A dilute Ti solute in Al (#225) was studied in ML-DFT-r2SCAN, where its solution energy E_sol (elemental solute reference) equals -1.15 eV.
Within ML-DFT-r2SCAN, a dilute Ge solute in ε-Co (#213) is found to have a solution energy E_sol (elemental solute reference) of -0.39 eV.
Within ML-DFT-r2SCAN, a dilute Al solute in Ca (#194) is found to have a solution energy E_sol (elemental solute reference) of -0.17 eV.
A dilute Si solute in W (Im-3m) was studied in ML-DFT-r2SCAN, where its solution energy E_sol (elemental solute reference) equals 0.53 eV.
A dilute Sb solute in Bi (#12) was studied in ML-r2SCAN+rVV10, where its solution energy E_sol (elemental solute reference) equals 0.09 eV.
A dilute Pd solute in Zn (#141) was studied in ML-DFT-r2SCAN, where its solution energy E_sol (elemental solute reference) equals -0.92 eV.
Within ML-DFT-r2SCAN, a dilute Au solute in Sn (#227) is found to have a solution energy E_sol (elemental solute reference) of 0.58 eV.
A dilute Ru solute in Nb (#229) was studied in ML-DFT-r2SCAN, where its solution energy E_sol (elemental solute reference) equals -1.14 eV.
A dilute Ti solute in Zr (P63/mmc) was studied in ML-DFT-r2SCAN, where its solution energy E_sol (elemental solute reference) equals 0.26 eV.
Within ML-DFT-r2SCAN, a dilute Ga solute in Te (#229) is found to have a solution energy E_sol (elemental solute reference) of -0.48 eV.
A dilute Ti solute in Pd (Fm-3m) was studied in ML-DFT-r2SCAN, where its solution energy E_sol (elemental solute reference) equals -3.23 eV.